Surrogate-model predictions (not simulated directly).

crystal; symmetry; case; method; remark; acceptor level (-1/0) above Ev [eV]
ZnCu2SiTe2S2; No. 5; nitrogen replacing sulfur; ML-r2SCAN with HSE06 band edges; further charges may be stable; 0.1
ZnF2; P42/mnm; S on F's site; ML-hybrid DFT (HSE06); further charges may be stable; 3.6
BiTiRuO6; P312; Pb on Bi's site; ML-r2SCAN with HSE06 band edges; further charges may be stable; 0.4
Bi2CaO4; No. 15; nitrogen replacing oxygen; ML-hybrid DFT (HSE06); further charges may be stable; 1.6
CaMgGe2O6; C2/c; Al on Ge's site; ML-r2SCAN with HSE06 band edges; further charges may be stable; 1.4
PdBiAg3F12; No. 9; bismuth monovacancy; ML-r2SCAN with HSE06 band edges; further charges may be stable; 0.7
AlCdAgTe3; No. 8; iron replacing aluminum; ML-hybrid DFT (HSE06); further charges may be stable; 0.2
Sr3Zr2O7; I4/mmm; F on O's site; ML-r2SCAN with HSE06 band edges; further charges may be stable; 4.9
TiHfBa2O6; No. 99; tantalum replacing hafnium; ML-r2SCAN with HSE06 band edges; further charges may be stable; 4.0
C6H6NNaO3S; P21/c; Cl on O's site; ML-r2SCAN+rVV10 with HSE06 band edges; further charges may be stable; 2.9
MoW3B4Se11S; No. 23; selenium monovacancy; ML-hybrid DFT (HSE06); further charges may be stable; 1.2
ZnMgGe2As3P; No. 1; neodymium replacing zinc; ML-hybrid DFT (HSE06); "further charges may be stable; 4f levels left out"; 1.5